| Formula | Space group | System | Theory | Remark | Ionization potential [eV] |
|---|---|---|---|---|---|
| SnO(SeO₄) | Pnna, #52 | (001) surface | ML-r²SCAN | - | 8.58 |
| Ho₃InS₆ (110) surface | Cmc2₁, #36 | - | ML-r²SCAN+rVV10 | 4f levels left out | 5.94 |
| Rb₂Si₇GeCl₁₁F₁₄ (100) surface | P1, #1 | - | ML-r²SCAN+rVV10 | - | 6.72 |
| InAlSeS₂ (101) surface | Cc, #9 | - | ML-r²SCAN | - | 6.35 |
| K₆NbAs₃O (110) surface | P2₁3, #198 | - | ML-r²SCAN+rVV10 | - | 2.44 |
| MgInTeI | R3m | (11-26) surface | ML-r²SCAN+rVV10 | - | 4.98 |
| wurtzite-kesterite Ag₂ZnSnS₄ (101̄) surface | - | - | ML-r²SCAN | - | 6.01 |
| Mg₉Ge₂Te₆ (101̄) surface | P2₁/c, #14 | - | ML-r²SCAN+rVV10 | - | 4.38 |
| CsLiHfS₃ (130) surface | Cmcm, #63 | - | ML-r²SCAN+rVV10 | - | 5.01 |
| Sr₈Sb₅At (102) surface | I4̄, #82 | - | ML-r²SCAN+rVV10 | - | 3.53 |
| P₄S₃I₂ (101) surface | Pnma, #62 | - | ML-r²SCAN+rVV10 | - | 6.10 |
| Zn₂GeO₄ (110) surface | P4₁22, #91 | - | ML-r²SCAN | - | 6.28 |
| GaOCl (010) surface | Pnnm, #58 | - | ML-r²SCAN+rVV10 | - | 8.27 |
| PbGa₃Te₄ (312̄) surface | C2/m, #12 | - | ML-r²SCAN+rVV10 | - | 5.03 |
| Ba₃Pd₂S₆ (101̄10) surface | R3̄c, #167 | - | ML-r²SCAN | - | 4.38 |
| SnRb₂LiGe₂P₂ (001) surface | Pnma, #62 | - | ML-r²SCAN | - | 2.85 |
| SiSr₂O₄ (100) surface | I4̄, #82 | - | ML-r²SCAN | - | 5.50 |
| Sr₃As₄ (010) surface | Fdd2, #43 | - | ML-r²SCAN+rVV10 | - | 3.51 |
| BeSnAs₂ (100) surface | I4̄2d, #122 | - | ML-r²SCAN | - | 5.14 |
| Cs₃BiS₃ (100) surface | P2₁3, #198 | - | ML-r²SCAN | - | 3.85 |
| CuO₂ (001) surface | P2₁/c, #14 | - | ML-r²SCAN | - | 5.73 |
| ordered GaTe₀.₇₅Se₀.₂₅ (0001) surface | P6₃/mmc, #194 | - | ML-r²SCAN+rVV10 | - | 5.20 |
| InSb₃O₆ (100) surface | Pbca, #61 | - | ML-r²SCAN+rVV10 | - | 5.94 |
| LiInS₂ (001) surface | I4₁/amd, #141 | - | ML-r²SCAN | - | 5.60 |